Please note that all values here are machine-learned estimates of the indicated method's results, not actual calculations or measurements. Some random noise has been added.

The ML-estimated DFT-HSE06 sequential binding energy (energy with which the preformed neutral cluster holds one further neutral interstitial) for a vacancy decorated with four Sn on adjacent substitutional sites in silicon (Si) after capturing interstitial vanadium is 1.5 eV.
Entry for an extra iron atom between lattice sites bound to the Se2V complex in diamond-cubic Ge (remark: all defects neutral): ML-estimated DFT-HSE06 interstitial-to-cluster binding energy = 2.52 eV.
For reference, the ML-estimated DFT-HSE06 pair binding energy (energy released on pairing) for neutral defects for a tungsten–ruthenium defect pair (W<sub>i</sub>–Ru<sub>i</sub>) in zinc-blende SiGe (F-43m, ordered alloy structure) is 1.10 eV.
Estimated binding energy (positive if they attract) (between neutral defects) for the Ag–Pd complex (Ag_Ge–Pd_i) in diamond-cubic Ge (ML-estimated DFT-HSE06): 1.33 eV.
For a H-for-Ge substitution paired with a Li-for-Ge substitution in zinc-blende Si0.5Ge0.5 (F-43m, an ordered alloy), the pair binding energy (neutral defects, > 0 is attractive) expected from ML-estimated DFT-HSE06 is 1.91 eV.
The entry for the Li_Si–Na_Si pair in Si-I records the ML-estimated DFT-HSE06 pair binding energy (positive = bound) for neutral defects as 2.67 eV.
Going by ML-estimated DFT-HSE06, the binding energy (positive if they attract) (between neutral defects) for a nearest-neighbor Cr_Ge–Re_Ge pair in Ge should be 1.83 eV.
As for the complex formed by a Ta interstitial and a substitutional Zn atom in Si-I, the pair binding energy (energy cost of separating the pair) for neutral pair from neutral constituents with ML-estimated DFT-HSE06 comes out at 2.3 eV.
ML-estimated DFT-HSE06 | the yttrium-carbon pair (YSi–CGe) in zinc blende SiGe (F4̄3m, No. 216, ordered alloy) | complex binding energy for neutral defects (positive = bound) | 1.8 eV
